Surrogate-model predictions

When Cu(111) bonded to Ca-ended CaSnO<sub>3</sub>(010) is calculated with estimated r²SCAN+rVV10 (remark: this method failed a lab check: a work of adhesion's change between two substrates), the work of separation is 0.98 J m⁻².
We ran estimated r²SCAN+rVV10 on the C49 ZrSi<sub>2</sub>(001)/rhombohedral InF<sub>3</sub>(10-14) interface (remark: this method failed a lab check: work of separation) and found that its work of separation is 1.65 J m⁻².
We ran estimated r²SCAN+rVV10 on P-3m1 Sb2Te(0001) on C2221 Y3TaO7(110) (remark: this method failed a lab check: work of separation) and found that its work of separation is 0.39 J m⁻².
We ran estimated r²SCAN+rVV10 on the kesterite Cu<sub>2</sub>ZnSnS<sub>4</sub>(100)/cubic BeSe(110) interface and found that its work of separation is 0.55 J m⁻².
We ran estimated r²SCAN+rVV10 on the tetragonal TiSb<sub>2</sub>(110)/cubic GaP(110) interface (remark: this method failed a lab check: work of separation) and found that its work of separation is 1.05 J m⁻².
We ran estimated r²SCAN+rVV10 on the β′-NbRu(101)/orthorhombic ScSi(111) interface and found that its work of separation is 3.49 J m⁻².
When the monoclinic TaAs<sub>2</sub>(20-1)/NiAs-type RhTe(10-10) interface is calculated with estimated r²SCAN+rVV10, the work of separation is 0.96 J m⁻².
We ran estimated r²SCAN+rVV10 on Pb(111) bonded to Ga-ended Ti<sub>2</sub>GaC(0001) (remark: this method has passed no lab check, and failed one on pairs that react) and found that its work of separation is 1.29 J m⁻².
We ran estimated r²SCAN+rVV10 on the tetragonal Ni<sub>2</sub>B(110)/fcc Ac(111) interface and found that its work of separation is 4.14 J m⁻².
We ran estimated r²SCAN+rVV10 on the cubic PtP<sub>2</sub>(110)/cubic AgCl(110) interface and found that its work of separation is 1.28 J m⁻².
We ran estimated r²SCAN+rVV10 on the rhombohedral Ge<sub>4</sub>As<sub>2</sub>Te<sub>7</sub>(0001)/rhombohedral CaCN<sub>2</sub>(01-12) interface and found that its work of separation is 0.35 J m⁻².
When the orthorhombic NiSi(011)/fcc Ag(111) interface is calculated with estimated r²SCAN+rVV10, the work of separation is 2.19 J m⁻².
When the orthorhombic YGe<sub>3</sub>(010)/cubic Ca(100) interface is calculated with estimated r²SCAN+rVV10, the work of separation is 2.83 J m⁻².
When the tetragonal TiGa<sub>3</sub>(001)/A15 Nb<sub>3</sub>Au(111) interface is calculated with estimated r²SCAN+rVV10, the work of separation is 3.43 J m⁻².
When the hexagonal Cr<sub>2</sub>AlC(0001)/cubic AlP(111)A interface is calculated with estimated r²SCAN+rVV10 (remark: this method failed a lab check: work of separation), the work of separation is 3.2 J m⁻².
When the hexagonal Co(0001)/orthorhombic YGe(010) interface is calculated with estimated r²SCAN+rVV10, the work of separation is 3.22 J m⁻².